# ML estimates for known or invented materials

- Y2In on Si(110), with segregated Cl: ML-r2SCAN with HSE06 band edges (remark: this method failed a lab check) n-SBH 0.35 eV
- NbIr on GaAs(001): ML-r2SCAN with HSE06 band edges (remark: this method failed a lab check) n-SBH 0.54 eV
- ZrVSi on GaP(001): ML-r2SCAN with HSE06 band edges (remark: this method failed a lab check) n-SBH 1.04 eV
- Ti3SiC2 on In2AsP(001): ML-r2SCAN with HSE06 band edges (remark: this method failed a lab check) n-SBH -0.20 eV
- VCoSi on AlGaN2(0001): ML-r2SCAN with HSE06 band edges (remark: this method failed a lab check) n-SBH 1.27 eV
- ZrGa2 on O-terminated diamond(111): ML-r2SCAN with HSE06 band edges (remark: this method failed a lab check) n-SBH 4.02 eV
- Sc5Sn3 on Ge(110): ML-r2SCAN with HSE06 band edges (remark: this method failed a lab check) n-SBH 0.48 eV
- LaCu2 on α-Ga2O3(0001): ML-r2SCAN with HSE06 band edges (remark: this method failed a lab check) n-SBH 0.09 eV
- ScIr2 on CdS(000-1): ML-r2SCAN with HSE06 band edges (remark: this method failed a lab check) n-SBH 0.14 eV
- Pt3Zn on 4H-SiC(000-1): ML-r2SCAN with HSE06 band edges (remark: this method failed a lab check) n-SBH 1.04 eV
- ZrNi2Ga on Si(111): ML-r2SCAN with HSE06 band edges (remark: this method failed a lab check) n-SBH 0.37 eV
- RhBi on diamond(111): ML-r2SCAN with HSE06 band edges (remark: this method failed a lab check) n-SBH 4.12 eV
- NiSi on diamond(001): ML-r2SCAN with HSE06 band edges (remark: this method failed a lab check) n-SBH 4.64 eV
- CrB2 on GaP(001): ML-r2SCAN with HSE06 band edges (remark: this method failed a lab check) n-SBH 1.14 eV
- VNi2Ga on ZnSe(001): ML-r2SCAN with HSE06 band edges (remark: this method failed a lab check) n-SBH 1.05 eV
- MgIr2 on 4H-SiC(0001): ML-r2SCAN with HSE06 band edges (remark: this method failed a lab check) n-SBH 1.36 eV